Machine-learning estimates, not calculations

tetragonal ZrSiO<sub>4</sub> in #141, Li-Na pair (Li<sub>Si</sub>–Na<sub>i</sub>) by ML-predicted DFT-HSE06 → binding energy of the complex (> 0 is attractive) for E<sub>F</sub> = E<sub>v</sub> + E<sub>g</sub>/2 1.91 eV
BN in F-43m, Ba on B's site next to W on B's site by estimated DFT-HSE06 → binding energy of the complex (> 0 is attractive) for (Ba<sub>B</sub>-W<sub>B</sub>)[2+] formed from Ba<sub>B</sub>[0] + W<sub>B</sub>[2+] 2.01 eV